Predictions of a model fitted to DFT for known or invented materials (not simulated directly):

Cu2CeSrO4 (No. 10), vacancy-mediated strontium self-diffusion, ion charge: 2, path: the easiest
functional: ML-HSE06 on a learned potential's paths
migration barrier: 1.2 eV